Surrogate-model predictions

m-HfO2, Na substituting for Hf and Sn substituting for Hf on neighbouring sites by ML-estimated HSE06 => pair binding energy at total charge -3 0.18 eV